In place of calculations or measurements, all entries below give a machine-learned model's estimate of what the named method would yield. Some random noise has been added.

Estimated pair binding energy (neutral charge states, negative if unbound) for an interstitial Na atom adjacent to a vacant O site in crystalline InGaZnO4, with Ga and Zn ordered in rows (ML-HSE06): 0.6 eV.
System: a defect pair in bulk hexagonal BN with Ni at a site normally held by B next to the Sb-on-N substitution; functional: ML-HSE06; pairing energy (isolated neutral defects minus neutral pair, positive if bound): 3.9 eV.
The ML-HSE06 value of the pair dissociation energy (energy needed to split the neutral pair into isolated neutral defects) for a pair of adjacent defects in zinc-blende GaP comprising substitutional As on the P site and one W atom in place of a host Ga atom is 0.2 eV.
The predicted neutral-state binding energy for bixbyite In2O3 containing one F atom in place of a host O atom and one Bi atom in place of a host O atom as nearest neighbours, using ML-HSE06, is 0.2 eV.
Modelling an extra vanadium atom between lattice sites and a substitutional Ge atom in adjacent positions in the C (Fd-3m) lattice with ML-HSE06, one finds that the pair binding energy (energy of the isolated neutral defects minus that of the neutral pair) is 1.11 eV.
Note that the ML-HSE06 defect binding energy (pair and separate parts all uncharged, positive means bound) for a pair of adjacent defects in hexagonal La2O3 comprising the N_i defect and the N-on-O substitution is 2.5 eV.
The predicted binding energy (separated minus paired, all defects neutral) for the nearest-neighbour pair of interstitial N and a vacancy on the O sublattice in monoclinic HfO2, using ML-HSE06, is about 7.3 eV.
Entry for the P-on-B substitution in the first coordination shell of Si on the N sublattice in BN (P63/mmc): ML-HSE06 pair binding energy (energy of the isolated neutral defects minus that of the neutral pair) = 4.6 eV.
If you need the defect-defect binding energy for the C interstitial directly beside one Ag atom in place of a host C atom in diamond (remark: all defects neutral), ML-HSE06 gives 1.9 eV.
As for a defect pair in anatase TiO2 with interstitial F next to Br at a site normally held by O, the pair binding energy (energy of the isolated neutral defects minus that of the neutral pair) with ML-HSE06 comes out at 2.80 eV.
In ML-HSE06, the binding energy (neutral pair relative to its separate neutral parts, positive if bound) associated with H on the O sublattice directly beside one Cd atom in place of a host Sn atom in SnO2 is 1.48 eV.
We report the ML-HSE06 binding energy (energy released when two neutral defects form a neutral pair) for bixbyite Sc2O3 with Ge at a site normally held by Sc sitting right next to a single Pt interstitial as 2.6 eV.
Modelling the Zr_i defect in the first coordination shell of one Mn atom in an interstitial position in α-Al2O3 (remark: all defects neutral) with ML-HSE06, one finds that the defect-pair binding energy is 0.4 eV.
The ML-HSE06 functional places the association energy (energy released on pairing, with all species neutral) for the W_Al substitutional defect and Ag at an interstitial site side by side in α-Al2O3 at 0.9 eV.
For the 1NN complex of Be on the Ga sublattice with a single F atom replacing P in GaP, ML-HSE06 gives the binding energy (energy released when two neutral defects form a neutral pair) as 2.0 eV.
